| Formula | Space group | Case | Theory | Remark | Result |
|---|---|---|---|---|---|
| SrHfO$_{3}$(010) deposited on PbF$_{4}$(001) | - | - | ML-r²SCAN+rVV10 with HSE06 band edges | - | VBO (SrHfO$_{3}$ − PbF$_{4}$) 2.66 eV |
| largely disordered IrAg/Al$_{2}$O$_{3}$, with 2 O/nm² at the interface | - | - | ML-DFT-r2SCAN | a learned potential made the glass | work of separation with slabs frozen at the interface geometry 1.75 J/m^2 |
| Ge2 Y1 Zn4 | R-3m, No. 166 | - | ML-DFT-r2SCAN | - | plasma energy 4.86 eV |
| F-43m InP(110) on Cmcm AgCuS(110) | - | - | ML-r²SCAN+rVV10 with HSE06 band edges | - | VBO (InP − AgCuS) -0.45 eV |
| amorphous SiO$_{2}$/HfO$_{2}$ with a mixed-oxide dipole layer (75% Pb, 25% Ca) | - | - | ML-DFT-r2SCAN | a learned potential made the glass; this method failed a lab check; the HfO2 is largely crystalline | gate threshold voltage shift -0.913 V |
| Li2 Se3 Zr1 | C2/m, No. 12 | (20-1) surface plane | ML-RPBE | - | E$_{ad}$ of H using RPBE 1.22 eV |
| AgBe2GaTe4 | I-42m | - | ML-r²SCAN and r²SCAN+rVV10 | - | optical dielectric constant 8.3 |
| Ba4 Ca1 In3 O12 | Im-3m, No. 229 | - | ML-DFT-r2SCAN | - | modulus of elasticity in shear 56 GPa |
| amorphous Nb88Co12 oxide | - | - | ML-r²SCAN+rVV10 | a learned potential made the glass | energy of formation from the elements -2.76 eV per atom |
| Fm-3m Pd(110) on Pm-3m RbHgF3(110) | - | - | ML-r²SCAN+rVV10 | this method failed a lab check | W$_{sep}$ 1.40 J/m^2 |
| V$_{3}$Sb/AlSb(001) Schottky contact | - | - | ML-DFT-r2SCAN | - | interfacial energy σ 1.24 J/m^2 |
| cubic Zn-Cl boracite (Zn$_{3}$B$_{7}$O$_{13}$Cl) | - | - | ML-DFT-r2SCAN | - | average electron effective mass 0.59 m₀ |
| RbHoSe$_{2}$(10-11) on top of Sr$_{2}$TiO$_{4}$(001) | - | - | ML-r²SCAN+rVV10 | this method failed a lab check | W$_{sep}$ 0.30 J/m^2 |
| Pnma NiSi(111) on P42/nmc ZrO2(100), fit 3 | - | - | ML-r²SCAN+rVV10 | this method failed a lab check | W$_{sep}$ 1.77 J/m^2 |
| Ba1 Cu1 Ga1 Ir1 | F-43m, No. 216 | - | ML-DFT-r2SCAN | - | predicted E$_{g}$ 0.00 eV |
| CdSc/HfO$_{2}$ | - | - | ML-DFT-r2SCAN | a learned potential made the glass; this method failed a lab check | gate electrode EWF 3.36 eV |